# Machine-learning estimates for materials that may not exist (not simulated directly)

Crystal; Functional; Remark; Electron barrier [eV]
a-Al0.8Sc0.2O1.09P0.27/SiGe3; ML-r2SCAN with hybrid band edges; "a learned potential made the glass; this method failed a lab check"; 2.29
a-Sm0.9Sc0.1O1.5/GaN; ML-r2SCAN with hybrid band edges; "a learned potential made the glass; this method failed a lab check; 4f levels left out"; 1.25
a-Ga0.8Be0.2O1.02N0.25/1L MoTe2; ML-r2SCAN with hybrid band edges; "a learned potential made the glass; this method failed a lab check"; 0.06
a-LaYO3/1L MoS2; ML-r2SCAN with hybrid band edges; "a learned potential made the glass; this method failed a lab check"; 3.67
amorphous Ta0.8Ga0.2O2.3 on Si; ML-r2SCAN with hybrid band edges; "a learned potential made the glass; this method failed a lab check"; 0.69
amorphous Al0.9Ta0.1O1.16N0.29 on 4H-SiC; ML-r2SCAN with hybrid band edges; "a learned potential made the glass; this method failed a lab check"; 0.78
a-Ca0.5Y0.5O1.07N0.12/Si; ML-r2SCAN with hybrid band edges; "a learned potential made the glass; this method failed a lab check"; 1.14
amorphous Zr0.6Al0.4O1.8 on GaN; ML-r2SCAN with hybrid band edges; "a learned potential made the glass; this method failed a lab check"; 1.79